Estimates from a network trained on simulations for known or invented materials (not simulated directly):

- orthorhombic Hg₂MnTe₃ (space group Cmc2₁, orthorhombic), point defect Te_Hg: ML-r2SCAN+rVV10 with HSE06 band edges (remark: further charges may be stable) (1+/0) defect level above the top of the valence band 0.2 eV
- a-Si₃₇Se₆₃: ML-r2SCAN+D3 (remark: a learned potential made the glass) formation energy per atom -0.4 eV atom⁻¹
- Nb₃In on an O-terminated diamond (111) substrate: ML-r²SCAN energy per unit interface area -4.9 J/m^2
- a-Ga₅Si₁₁Se₈₄: ML-HSE06 (remark: a learned potential made the glass) estimated bandgap without tail states 2.2 eV
- CdCN₂ (01-12)/hexagonal CdSe (11-20): ML-r2SCAN+rVV10 (remark: this method failed a lab check) work of interfacial separation 0.4 J/m^2
- rhombohedral Ba₂O₆TiV (space group R-3, rhombohedral): ML-r2SCANh low-frequency dielectric constant 70
- monoclinic Ce₂N₆TaW (space group P2₁/c, monoclinic), point defect V_Ta⁰, Ta-rich chemical potentials: ML-r²SCAN E_f 5.8 eV
- W(110) on InTaO4(−111) (wolframite structure): ML-r2SCAN+rVV10 with HSE06 band edges electron injection barrier 1.6 eV
- (001)-oriented tetragonal Cs₂Rb₂Se surface (space group P-42m, tetragonal): ML-r2SCAN+rVV10 vacuum work function 2.0 eV
- hexagonal zirconium (space group P6₃/mmc, hexagonal), V in dilute solid solution: ML-r²SCAN heat of solution with respect to the pure elemental solute 0.6 eV
- monoclinic Ca₂Pt₅Ta₃ (space group C2/m, monoclinic): ML-r²SCAN incompressibility 147 GPa
- ScAuSn (110) with a RbSmO₂ (0001) overlayer: ML-r2SCAN+rVV10 with HSE06 band edges (remark: 4f levels left out) valence band offset (RbSmO₂ relative to ScAuSn) -0.6 eV
- tetragonal AgAlBe₂Te₄ (space group I-42m, tetragonal): ML-r2SCAN+rVV10 mean κ_lat at room temperature with no phonon–isotope scattering (r2SCAN phonon BTE) 7 W/m-K
- SrZnF₄ (112) with a Zn₃Mo₂O₉ (001) overlayer: ML-r2SCAN+rVV10 with HSE06 band edges valence band offset (Zn₃Mo₂O₉ relative to SrZnF₄) 2.5 eV
- Li2In2SiSe6 (space group Cc), (11-1) surface: ML-r²SCAN surface energy per unit area 0.4 J/m^2
- (100)-oriented orthorhombic PdPtSr₆ surface (space group Amm2, orthorhombic): an ML model of the study of adsorption in HSE06+D4 (starting from r2SCAN's structures) sulfur adsorption energy E_ads at the HSE06-D4 level -3.2 eV